Estimates, from a fitted model

# ML-estimated highest optical mode frequency [cm⁻¹]; ML-estimated volume modulus [GPa]; ML-estimated average atomic volume [Å^3]
Zr4Cu3CdO12 720, 184, 11.30
SrIr0.66Mo0.34O3 790, 159, 12.46
FeSe3B 780, 43.8, 19.11
Mg9CuMo3N2O24 1200, 77, 12.52
SiMnAg2S4 520, 63, 21.2
FeSc2Se4 280, 66, 23.4
Rb2SnI4 [P4/mmm] 100, 11.1, 47.2
Zn4MnO5 [P6_3mc, hexagonal] 590, 133, 12.31